Crystal	Space group	Method	Estimated energy gap [eV]
Mg₂LuY₃Te₈	P1	ML-hybrid DFT (HSE06)	1.7
Cr₃In₂O₁₂	Pbcn	ML-hybrid DFT (HSE06)	3.9
CuCdSi₂As₄	I-4	ML-hybrid DFT (HSE06)	0.0
NaC₃H₁₀P₂O₇Sr·H₂O	P-1	ML-hybrid DFT (HSE06)	7.0
HgRb₂K₃Cl₃F₄	I-4m2	ML-DD-r2SCANH with spin-orbit coupling	6.7
ZrGaLi₂Sb₈O₁₅N	C2	ML-hybrid DFT (HSE06)	3.4
Cs3K2Gd5Sn5Se15	P-1	ML-hybrid DFT (HSE06)	1.8
GaLu₂Te	Cmcm	ML-hybrid DFT (HSE06)	0.0
BaNiTe₂O₆	C2/c	ML-hybrid DFT (HSE06)	4.1
BeSiPON₃	P2₁/m	ML-hybrid DFT (HSE06)	6.0
Ba3Cu8Ni12Ge7	R-3	ML-hybrid DFT (HSE06)	0.0
CuPF₆	Fm-3m	ML-hybrid DFT (HSE06)	3.2
Ba24Pt3Ti20GeO72	P3m1	ML-hybrid DFT (HSE06)	3.6
BaWO2F4	P2/c	ML-hybrid DFT (HSE06)	5.8
Ge₂ON₂	Pnnm	ML-hybrid DFT (HSE06)	4.1
IrBiCaO₆	P-31c	ML-hybrid DFT (HSE06)	0.6